{"compound": "D0a Cu3Al (100)/orthorhombic Ni2Si (001)", "method": "ML-r2SCAN+rVV10", "contact potential [eV]": 0.13}
{"compound": "Fddd TiSi2(001) on P21/m Ta2Se3(10-1)", "method": "ML-r2SCAN+rVV10", "contact potential [eV]": -0.84}